Surrogate-model predictions

- monoclinic HfO2 (P21/c), interstitial Li next to interstitial O: surrogate HSE06 binding energy Eb (positive if bound) for Li_i^{•} + O_i^{•} → (Li_i-O_i)^{••} -0.06 eV